Approximate values from a learned model (not calculations):

Calculations on InScO3 (space group Pnma) with ML-HSE06 yield an estimated band gap of 4.45 eV.

With ML-HSE06, we obtain for Mn3SrBr8 (space group R-3m) an estimated band gap of 4.45 eV.

With ML-HSE06, we obtain for Cs16HgMg4P8 (space group R-3m) an estimated band gap of 1.36 eV.

With ML-HSE06, we obtain for Cu3Sb4Te8 (space group P2/m) an estimated band gap of 0.00 eV.

Calculations on SrSiAs2 (space group I-4m2) with ML-evGW0 yield an estimated band gap of 0.71 eV.

Calculations on Na2CdSiO4 (space group I-4) with ML-HSE06 yield an estimated band gap of 4.21 eV.

Calculations on HfVRuPtO8 (space group I41md) with ML-HSE06 yield an estimated band gap of 1.41 eV.

With ML-HSE06, we obtain for TiPdSe3S (space group P1) an estimated band gap of 0.06 eV.

Calculations on ZrRuOsSc (space group F-43m) with ML-HSE06 yield an estimated band gap of 0.00 eV.

Calculations on In5AgSe7S (space group C2) with an ML model of an optimally tuned hybrid with spin-orbit coupling yield an estimated band gap of 1.62 eV.

Calculations on Cs3TlAu6S5 (space group P31m) with ML-HSE06 yield an estimated band gap of 3.13 eV.

Calculations on GaSi2As (space group Pmn21) with ML-HSE06 yield an estimated band gap of 1.20 eV.

Calculations on Er2GeO4Se (space group Pbcm) with ML-HSE06 (remark: 4f levels left out) yield an estimated band gap of 3.09 eV.

Calculations on Ca2Pb2HoCu3O8 (space group P4/mmm) with ML-HSE06 (remark: 4f levels left out) yield an estimated band gap of 1.99 eV.

Calculations on Mn2AlMo2O8 (space group P63mc) with ML-GW (G0W0 from r²SCAN) yield an estimated band gap of 2.30 eV.

Calculations on C11H9ClN4OS2 (space group P-1) with ML-HSE06 yield an estimated band gap of 3.28 eV.

Calculations on Ag2CeSc2Se6 (space group C2/m) with ML-HSE06 yield an estimated band gap of 1.35 eV.

With ML-HSE06, we obtain for Cs2PaAgAs2S15 (space group P2/m) an estimated band gap of 2.14 eV.

Calculations on BaB5O7Br3 (space group Cmc21) with ML-HSE06 yield an estimated band gap of 5.96 eV.

Calculations on CrCdSe2Cl (space group Pnma) with ML-HSE06 yield an estimated band gap of 1.70 eV.

With ML-GW (G0W0 from r²SCAN), we obtain for V16Ge7CO56 (space group R-3) an estimated band gap of 4.33 eV.

With ML-HSE06, we obtain for Ir2(SO4)3 (iridium(III) sulfate) (space group R-3) an estimated band gap of 3.92 eV.

With ML-GW (G0W0 from r²SCAN), we obtain for Ga3Al2N5 (space group P63mc) an estimated band gap of 4.14 eV.

With ML-HSE06, we obtain for PtSeS (space group P21/m) an estimated band gap of 0.79 eV.

Calculations on NaNi(SO4)N·2H2O (space group P21/m) with ML-HSE06 yield an estimated band gap of 5.62 eV.

Calculations on Cs2ZnGeSe4 (space group I-42m) with ML-DD-r²SCANH with spin-orbit coupling yield an estimated band gap of 3.48 eV.

Calculations on Rb3Bi7Se12 (space group P63/mcm) with ML-G0W0 with spin-orbit coupling yield an estimated band gap of 1.06 eV.

With ML-DD-r²SCANH with spin-orbit coupling, we obtain for Mn2As2O7 (manganese pyroarsenate) (space group C2/c) an estimated band gap of 4.80 eV.

Calculations on PbSn15S32 (space group R-3m) with ML-HSE06 yield an estimated band gap of 1.68 eV.

With an ML model of an optimally tuned hybrid with spin-orbit coupling, we obtain for ZnBeTe2 (space group I-42d) an estimated band gap of 2.88 eV.

Calculations on MgMnScO4 (space group R3m) with ML-HSE06 yield an estimated band gap of 2.65 eV.

With ML-evGW0, we obtain for RbNa7Sr8SbAs7 (space group P4mm) an estimated band gap of 1.94 eV.